Surrogate-model predictions (not simulated directly).

ML-DFT-r2SCAN run on (121)-oriented ScCOs surface (Imma) finished: surface energy = 2.08 J/m2
ML-HSE06 with spin–orbit coupling run on CdTe/Cd0.6875Mg0.3125S0.1875Te0.8125 heterostructure grown on CdTe(001) (remark: this method failed a lab check) finished: electron barrier from the first layer into the second = 0.06 eV
ML-DFT-r2SCAN run on amorphous (SiO2)0.693(Y2O3)0.248(Al2O3)0.059 (remark: a learned potential made the glass) finished: static dielectric constant = 9.3
ML-r2SCAN+rVV10 run on amorphous Ta33Te18Se49 (remark: a learned potential made the glass) finished: density = 7.69 g/cm³
ML-r2SCAN+rVV10 run on amorphous Se64Ga21Zn15 oxide (remark: a learned potential made the glass) finished: Young's modulus = 44.3 GPa
ML-r2SCAN+rVV10 run on amorphous Zr32C46H22 (mass density 1.859 g cm⁻³) (remark: a learned potential made the glass) finished: formation energy = -0.33 eV/atom
ML-DFT-r2SCAN run on SrRh6HfSb3 (P-6m2) finished: bulk modulus = 160 GPa
ML-r2SCAN+rVV10 with HSE06 band edges run on Ru(11-20)/ML InSe contact (remark: this method failed a lab check) finished: electron barrier = 1.03 eV
ML-DFT-HSE06 run on amorphous Ga28As25Te8Se26S13 (remark: a learned potential made the glass) finished: estimated gap without tail states = 2.13 eV
ML-DFT-r2SCAN run on Sc2Ru2In (P4/mbm) finished: plasma frequency = 3.16 eV
ML-r2SCAN+rVV10 run on LaYMnSe4 (I-4) finished: shear modulus = 19.2 GPa
ML-DFT-HSE06 run on BaNd2Mg2SO5 (C2) (remark: 4f levels left out) finished: estimated band gap = 4.07 eV